Estimated by a model fitted to DFT

ML-predicted HSE06 run on rhombohedral LAO in R-3c, No. 167, pair made of interstitial Cr and a S-on-O substitution (Cr_{i}–S_{O}) (remark: shallow levels aren't counted) finished: (0/1-) charge transition level above the VBM = 5.08 eV
ML-predicted r²SCAN run on fcc silver in Fm-3m, No. 225, diffusion of interstitial He finished: migration barrier = 0.11 eV
ML-HSE06 run on diamond-cubic germanium in Fd-3m, No. 227, pair made of interstitial C and a substitutional P atom (C_{i}–P_{Ge}) (remark: shallow levels aren't counted) finished: (0/1-) charge transition level above the VBM = 0.63 eV
surrogate HSE06 run on 4H-silicon carbide, pair made of interstitial Li and a Ti-on-C substitution (Li_{i}–Ti_{C}) (remark: shallow levels aren't counted) finished: (1+/0) charge transition level below the CBM = 0.66 eV
ML-estimated HSE06 run on monoclinic HZO in Pc, No. 7, pair made of an O-on-Hf antisite and a La-on-Hf substitution (OHf–LaHf), ordered alloy structure finished: pairing energy (La_{Hf} (q = -1) + O_{Hf} (q = -5) ⇌ (La_{Hf}-O_{Hf}) (q = -6), positive means attraction) = 0.22 eV
ML-estimated r²SCAN run on BeO in P63mc, Ga migration by the interstitial mechanism, wurtzite, charge +3 finished: migration barrier = 1.59 eV
surrogate HSE06 run on β-silicon nitride, pair made of a Sn-on-Si substitution and a Be-on-Si substitution (SnSi–BeSi) finished: pairing energy (neutral pair from neutral constituents, positive means attraction) = 0.45 eV
ML-estimated HSE06 run on 2H-aluminum nitride, pair made of an Al vacancy and a Sn-on-Al substitution (VAl–SnAl) (remark: shallow levels aren't counted) finished: (1-/2-) charge transition level below the CBM = 3.2 eV
ML-r²SCAN run on θ-aluminum oxide in C2/m, No. 12, Te–vacancy pair moving on the O sublattice, 2+ charge state finished: migration barrier = 2.95 eV
estimated HSE06 run on c-silicon, pair made of interstitial Cu and interstitial Cl (Cu_{i}–Cl_{i}) finished: pairing energy (n-type limit, E_F = E_c, positive means attraction) = 0.88 eV
ML-estimated HSE06 run on monoclinic HfO2 in P21/c, Re on Hf's site next to Y on Hf's site finished: pairing energy (n-type limit, E_F = E_c, positive means attraction) = -0.47 eV
estimated HSE06 run on alpha-quartz germania in P3_121, No. 152, pair made of a P-on-Ge substitution and a Br-on-O substitution (PGe–BrO) (remark: shallow levels aren't counted) finished: (2+/1+) charge transition level above the VBM = 3.74 eV
ML-predicted HSE06 run on quartz (silica) in P3_221, No. 154, pair made of interstitial H and interstitial C (H_{i}–C_{i}) (remark: shallow levels aren't counted) finished: (1+/0) charge transition level above the VBM = 3.87 eV
ML-predicted HSE06 run on alpha-tin monoxide in P4/nmm, No. 129, pair made of interstitial H and a P-on-O substitution (H_{i}–P_{O}) finished: pairing energy (neutral pair from neutral constituents, positive means attraction) = 1.22 eV
ML-estimated HSE06 run on monoclinic IGZO in P2/m, No. 10, pair made of a Zn vacancy and a Zr-on-Zn substitution (VZn–ZrZn), ordered alloy structure finished: pairing energy (neutral pair from neutral constituents, positive means attraction) = 5.44 eV
surrogate HSE06 run on bulk 2H-tungsten diselenide in P6_3/mmc, No. 194, diffusion of interstitial Ca, 2+ charge state finished: migration barrier = 1.4 eV
estimated HSE06 run on bixbyite scandia, pair made of interstitial Be and a La-on-Sc substitution (Be_{i}–La_{Sc}) finished: pairing energy (La_{Sc} (q = 0) + Be_{i} (q = 0) ⇌ (La_{Sc}-Be_{i}) (q = 0), positive means attraction) = 0.38 eV
ML-estimated HSE06 run on β-gallium(III) oxide in C2/m, No. 12, pair made of a Mo-on-Ga substitution and a F-on-O substitution (MoGa–FO) (remark: shallow levels aren't counted) finished: (3+/2+) charge transition level above the VBM = 1.62 eV
ML-estimated r²SCAN run on bixbyite indium(III) oxide in Ia-3, No. 206, diffusion of interstitial Fe, neutral charge state finished: migration barrier = 0.83 eV
ML-r²SCAN run on rock-salt zirconium nitride in Fm-3m, No. 225, Hf–vacancy pair moving on the Zr sublattice finished: migration barrier = 4.36 eV
estimated HSE06 run on sphalerite-type cadmium telluride, pair made of an In-on-Cd substitution and a C-on-Te substitution (InCd–CTe) (remark: shallow levels aren't counted) finished: (1+/1-) charge transition level below the CBM = 1.33 eV
ML-HSE06 run on hexagonal La2O3 in P-3m1, Ga on O's site next to Ge on La's site (remark: shallow levels aren't counted) finished: (4+/2+) charge transition level above the VBM = 2.59 eV
ML-predicted HSE06 run on SnO2 in P42/mnm, Sr migration by the interstitial mechanism, rutile, charge +2 finished: migration barrier = 0.76 eV
ML-predicted HSE06 run on CuAu-type InGaAs2, pair made of a Ta-on-Ga substitution and a N-on-As substitution (TaGa–NAs), ordered alloy structure (remark: shallow levels aren't counted) finished: (1+/0) charge transition level above the VBM = 0.43 eV
estimated HSE06 run on zinc-blende ZnS, pair made of a Te-on-S substitution and a Mo-on-Zn substitution (TeS–MoZn) finished: pairing energy (E_F = E_v + E_g/2, positive means attraction) = 0.32 eV
estimated HSE06 run on rutile titanium dioxide in P4_2/mnm, No. 136, pair made of interstitial H and a W-on-Ti substitution (H_{i}–W_{Ti}) finished: pairing energy (neutral pair from neutral constituents, positive means attraction) = 0.07 eV
surrogate HSE06 run on wurtzite gallium nitride in P6_3mc, No. 186, pair made of an Y-on-Ga substitution and a Mo-on-Ga substitution (YGa–MoGa) finished: pairing energy (Mo_{Ga} (q = +2) + Y_{Ga} (q = 0) ⇌ (Mo_{Ga}-Y_{Ga}) (q = +2), positive means attraction) = 0.15 eV
estimated r²SCAN run on zircon-type hafnium silicate in I4_1/amd, No. 141, diffusion of interstitial Mo, neutral charge state finished: migration barrier = 0.9 eV
ML-predicted HSE06 run on zinc-blende indium phosphide in F-43m, No. 216, pair made of interstitial C and a Ge-on-In substitution (C_{i}–Ge_{In}) (remark: shallow levels aren't counted) finished: (1+/0) charge transition level above the VBM = 0.87 eV
surrogate HSE06 run on cubic calcium fluoride, pair made of a Ca self-interstitial and a Nb-on-Ca substitution (Ca_{i}–Nb_{Ca}) finished: pairing energy (Nb_{Ca} (q = -2) + Ca_{i} (q = 0) ⇌ (Nb_{Ca}-Ca_{i}) (q = -2), positive means attraction) = 2.44 eV
ML-estimated HSE06 run on zircon-type ZrSiO4, pair made of a La-on-Zr substitution and a Hf-on-Si substitution (LaZr–HfSi) finished: pairing energy (Hf_{Si} (q = 0) + La_{Zr} (q = 0) ⇌ (Hf_{Si}-La_{Zr}) (q = 0), positive means attraction) = 0.12 eV
ML-HSE06 run on bixbyite yttria, pair made of a Cl-on-O substitution and a B-on-Y substitution (ClO–BY) finished: pairing energy (B_{Y} (q = +2) + Cl_{O} (q = +2) ⇌ (B_{Y}-Cl_{O}) (q = +4), positive means attraction) = 1.33 eV